Estimates, from a fitted model

Table. ML-estimated band gap [eV].
KSrBr3 is 6.2
As2Se5 (diarsenic pentaselenide) is 1.8
Zr0.5Ti0.5S3 is 1.4
orthorhombic Bi0.99Fe0.01SF (Pnma) is 1.7
Nd3LuSe9S3 is 1.2
Ba3Dy2(AsS4)4 is 2.5
ordered Mg0.75Cd0.25Se is 3.3
AlZn2AgSe4 is 2.4
Be2Ag4Sn3Se8S2 is 1.5
monoclinic Na2ZnTe6Ge2 (Cc) is 1.1
K6CaI8 is 5.3
PbN2O3F2 is 3.9
Sr2ZnCu1.94Ba0.06S2O2 is 2.6
Sr0.9Ba0.1Ta2Bi2O9 is 4.0
Mg2Si0.6Sn0.4 is 0.57
Ba2.67La0.33Sn1.3Bi1.7S8 is 1.5
CuIn0.11Al0.89S2 is 3.1
FeMn1.85Zn0.05O4 is 1.7
AgGa0.3In0.7Se2 is 1.4
Na2HfAl2S4 is 2.3
Ge0.3Te0.2Pb0.7Se0.8 is 0.46
Ge2B3NO11 is 4.7
Pb0.2Sn0.8I2 is 2.2
Co0.97Fe0.03O is 2.9